Estimates, from a fitted model

compound | ML-estimated heat conductivity [W/(m K)]
GdO2: 5.3
Zn0.95Ba0.05F2: 3.89
Cs9Te6Bi: 0.427
NaH2BrO (space group Cmcm): 1.40
Li1.9Na0.1ZrTeO6: 3.79
CsAg2F3: 0.471
Fe0.2944Ga0.0256Ti2S4: 1.83
Lu2ZnS4: 3.17